Estimates for ideal, clean interfaces

formula  method  remark  interfacial work of separation [J/m²]
ScAlO$_{3}$ (001) with a LiPb (10$\bar{1}$1) overlayer  surrogate r2SCAN+rVV10  this method failed a lab check: work of separation  1.12
Cu$_{3}$Au (111) with a LaRh$_{2}$ (111) overlayer  surrogate r2SCAN+rVV10  -  2.81
PtAs$_{2}$ (110) with a K$_{2}$PtS$_{2}$ (011) overlayer  surrogate r2SCAN+rVV10  -  0.39
Nb$_{3}$B$_{2}$ (100) with a Nb$_{2}$Se$_{3}$ (10$\bar{1}$) overlayer  surrogate r2SCAN+rVV10  -  1.98
Cu$_{2}$CdSiTe$_{4}$ (001) with a TmIn$_{3}$ (100) overlayer  surrogate r2SCAN+rVV10  this method failed a lab check: work of separation  1.31
PbZrO$_{3}$ (011) with a hexagonal MoTe$_{2}$ (0001) overlayer  surrogate r2SCAN+rVV10  -  0.31
AlB$_{2}$ (10$\bar{1}$2) with a Pt$_{2}$Si (101) overlayer  surrogate r2SCAN+rVV10  -  2.66
Si-terminated A15-type Mo$_{3}$Si (110) with a CuAu (101) overlayer  surrogate r2SCAN+rVV10  this method has passed no lab check, and failed one on pairs that react  2.88
Ta (100) with a hexagonal La (0001) overlayer  surrogate r2SCAN+rVV10  -  2.76
YB$_{12}$ (110) with a Pd$_{5}$B$_{2}$ (100) overlayer  surrogate r2SCAN+rVV10  -  3.05
SiS$_{2}$ (100) with a BaSiO$_{3}$ (001) overlayer  surrogate r2SCAN+rVV10  -  0.2
P-6m2 WC(10-10) on R-3m NaRhO2(10-14)  surrogate r2SCAN+rVV10  this method failed a lab check: work of separation  2.14
FeAs$_{2}$ (101) with a Pd (110) overlayer  surrogate r2SCAN+rVV10  this method failed a lab check: work of separation  3.12
I4/mmm WSi2(001) on Fm-3m CoSi2(111)  surrogate r2SCAN+rVV10  -  3.22
MnF$_{2}$ (110) with a Pd$_{3}$Te$_{2}$ (110) overlayer  surrogate r2SCAN+rVV10  this method failed a lab check: work of separation  0.52
RhSi (100) with a Mo$_{5}$Si$_{3}$ (100) overlayer  surrogate r2SCAN+rVV10  -  4.06
ScAlO$_{3}$ (001) with a tetragonal HfO$_{2}$ (100) overlayer  surrogate r2SCAN+rVV10  -  2.36
Fe (110) with a Ta (110) overlayer  surrogate r2SCAN+rVV10  -  5.23
Cu$_{3}$VSe$_{4}$ (110) with a Ba$_{3}$SnO (100) overlayer  surrogate r2SCAN+rVV10  this method failed a lab check: work of separation  1.53
Cu$_{2}$ZnSnS$_{4}$ (001) with a TiTc (100) overlayer  surrogate r2SCAN+rVV10  this method failed a lab check: work of separation  3.3
Sc$_{2}$S$_{3}$ (001) with a MgSc$_{2}$S$_{4}$ (110) overlayer  surrogate r2SCAN+rVV10  -  0.87
Sr-terminated orthorhombic perovskite-type SrHfO$_{3}$ (101) with a Ba (110) overlayer  surrogate r2SCAN+rVV10  this method failed a lab check: a work of adhesion's change between two substrates  0.87
La$_{3}$TaO$_{7}$ (110) with a Gd$_{2}$BiO$_{2}$ (101) overlayer  surrogate r2SCAN+rVV10  this method failed a lab check: work of separation  1.51
cubic GeTe (111) with an AlB2-type YSi$_{2}$ (10$\bar{1}$1) overlayer  surrogate r2SCAN+rVV10  this method failed a lab check: work of separation  0.76
ScRh$_{3}$ (111) with a MgAg (111) overlayer  surrogate r2SCAN+rVV10  -  2.7
NiSi (011) with a TbMg (100) overlayer  surrogate r2SCAN+rVV10  -  3.42
HfS$_{2}$ (0001) with a Ti$_{2}$AlN (0001) overlayer  surrogate r2SCAN+rVV10  this method failed a lab check: work of separation  2.35
MoSi$_{2}$ (101) with a Ta$_{2}$GaC (0001) overlayer  surrogate r2SCAN+rVV10  -  4.67
Ar (111) with a hexagonal MoTe$_{2}$ (0001) overlayer  surrogate r2SCAN+rVV10  -  0.16
La$_{4}$Ti$_{3}$O$_{12}$ (10$\bar{1}$4) with a CuCl (100) overlayer  surrogate r2SCAN+rVV10  -  0.93
P63/mmc V2AlC(0001) on Fm-3m Cu(110)  surrogate r2SCAN+rVV10  -  4.15
NiAs (10$\bar{1}$0) with a NbSe$_{2}$ (0001) overlayer  surrogate r2SCAN+rVV10  -  0.49